* RbLuO2(0001) contacted by FePt(100): ML-r²SCAN+rVV10 with HSE06 band edges (remark: this method failed a lab check) φBn 4.33 eV